Output of a DFT surrogate for real and hypothetical materials (not first-principles results)

ML-DFT-r2SCAN gives Tl2Hf3OF12 (space group R-3m) (remark: without LO-TO splitting) a highest optical phonon frequency at Γ of 683 cm⁻¹.
ML-r²SCAN+U gives hexagonal Be2W3O8 (space group P6_3mc) (remark: without LO-TO splitting) a highest optical phonon frequency at Γ of 962 cm⁻¹.
ML-r²SCANh predicts that rhombohedral Ca2LaNbO6 (space group R3) (remark: without LO-TO splitting) has a highest optical phonon frequency at Γ of 743 cm⁻¹.
ML-r²SCAN+rVV10 gives triclinic Rb4CuBi2Te4AuS6 (space group P-1) (remark: without LO-TO splitting) a highest optical phonon frequency at Γ of 353 cm⁻¹.
ML-DFT-r2SCAN predicts that monoclinic ScAl2SiMoO8 (space group C2/m) (remark: without LO-TO splitting) has a highest optical phonon frequency at Γ of 968 cm⁻¹.
ML-DFT-r2SCAN predicts that Ho6CuSi2AuS14 (space group P21) (remark: without LO-TO splitting) has a highest optical phonon frequency at Γ of 567 cm⁻¹.
ML-r²SCAN+U+rVV10 gives ScCl3 (space group C2/m) (remark: without LO-TO splitting) a highest optical phonon frequency at Γ of 353 cm⁻¹.
ML-DFT-r2SCAN predicts that orthorhombic CdHfN2 (space group Pnma) (remark: without LO-TO splitting) has a highest optical phonon frequency at Γ of 740 cm⁻¹.